Estimated by a model fitted to DFT

At the ML-estimated HSE06 level, Cu occupying one Zr site as a nearest neighbour of a single Co interstitial in Hf0.5Zr0.5O2 in hafnia's polar orthorhombic form, with Hf and Zr in alternate (001) planes (remark: shallow levels aren't counted) shows a transition level above valence band (-1/-2) of 3.48 eV.
According to surrogate HSE06, an empty C lattice site with Ag substituting for C as its nearest neighbour in 4H-SiC (P63mc) (remark: shallow levels aren't counted) has an energy of the 0/-1 transition above the valence band top of 1.81 eV.
According to ML-HSE06, the V_O-Cu_i pair in alpha-Al2O3 (R-3c) (remark: shallow levels aren't counted) has a ε(+4/+3) above the valence band maximum of 1.54 eV.
At the ML-HSE06 level, a nearest-neighbor pair of interstitial C and S at an O site in quartz-type GeO2 (remark: shallow levels aren't counted) shows a transition level above valence band (+1/0) of 3.17 eV.
At the ML-HSE06 level, the C_O-Na_Ga complex in β-Ga2O3 (remark: shallow levels aren't counted) shows a +4/+2 charge-state transition energy above the VBM of 2.31 eV.
At the ML-predicted HSE06 level, a vacant aluminum site beside a vacant aluminum site in rhombohedral perovskite LaAlO3 (remark: shallow levels aren't counted) shows a position of the -2/-3 level above the VBM of 1.46 eV.
According to ML-predicted HSE06, a single H interstitial with one Nb atom in place of a host Al atom as its nearest neighbour in wurtzite AlN (P63mc) (remark: shallow levels aren't counted) has a +3/+1 level relative to the VBM of 1.62 eV.
At the ML-estimated HSE06 level, Se on O's site next to interstitial Hf in HfO2 (Pca21) (remark: shallow levels aren't counted) shows a E(-1/-2) − E_VBM of 5.21 eV.
According to ML-predicted HSE06, Y on Be's site next to a vacancy of O in wurtzite BeO (remark: shallow levels aren't counted) has a thermodynamic -1/-2 level above the valence band of 8.19 eV.
According to estimated HSE06, the 1NN complex of Te on the O sublattice with the S_N substitutional defect in orthorhombic Si2N2O (remark: shallow levels aren't counted) has a +1/-1 level, VBM-referenced of 4.72 eV.
According to ML-estimated HSE06, the first-neighbour pair formed by Hf on the Ce sublattice and substitutional Sc on the Ce site in ceria (CeO2) (remark: shallow levels aren't counted) has a transition level above valence band (+1/0) of 0.9 eV.
According to estimated HSE06, Ca on Sr's site next to N on O's site in tetragonal SrTiO3 (remark: shallow levels aren't counted) has a ε(+7/+5) − E_V of 0.55 eV.